| Crystal | Method | Schottky barrier Φ_n [eV] |
|---|---|---|
| cadmium(0001) on zircon-structured scandium phosphate (100) | ML-r²SCAN+rVV10 with HSE06 band edges | 1.57 |
| CuZn(110) on silica(001) (α-cristobalite type) | ML-r²SCAN+rVV10 with HSE06 band edges | 3.36 |
| titanium(0001) on spinel-structured magnesium aluminate (001) | ML-r²SCAN+rVV10 with HSE06 band edges | 2.18 |
| silver(001) on rock salt-structured lithium fluoride (110) | ML-r²SCAN+rVV10 with HSE06 band edges | 5.96 |
| Ni(111) on C(110) (diamond structure) | ML-r²SCAN+rVV10 with HSE06 band edges | 4.15 |
| Ru(0001) on LaScO3(001) (orthorhombic perovskite structure) | ML-r²SCAN+rVV10 with HSE06 band edges | 2.38 |
| nickel(001) on orthorhombic perovskite-structured yttrium orthoaluminate (010) | ML-r²SCAN+rVV10 with HSE06 band edges | 4.04 |
| gold(111) on rock salt-structured barium oxide (110) | ML-r²SCAN+rVV10 with HSE06 band edges | 1.78 |
| niobium(110) on orthorhombic perovskite-structured lanthanum gallate (010) | ML-r²SCAN+rVV10 with HSE06 band edges | 1.98 |
| nickel(111) on olivine-structured beryllium aluminate (100) | ML-r²SCAN+rVV10 with HSE06 band edges | 5.25 |
| antimony(0001) on BaO-terminated cubic perovskite-structured barium stannate (001) | ML-r²SCAN+rVV10 with HSE06 band edges | 0.62 |
| indium(101) on orthorhombic perovskite-structured yttrium orthoaluminate (010) | ML-r²SCAN+rVV10 with HSE06 band edges | 3.52 |
| platinum(111) on titanium dioxide (110) (rutile type) | ML-r²SCAN+rVV10 with HSE06 band edges | 0.74 |
| cobalt aluminide (110) on Ca-terminated orthorhombic perovskite-structured calcium zirconate (010) | ML-r²SCAN+rVV10 with HSE06 band edges | 1.86 |
| Sn(100) on CaF2(110) (fluorite structure) | ML-r²SCAN+rVV10 with HSE06 band edges | 4.35 |
| Cu(111) on Sc2O3(110) (bixbyite structure) | ML-r²SCAN+rVV10 with HSE06 band edges | 2.40 |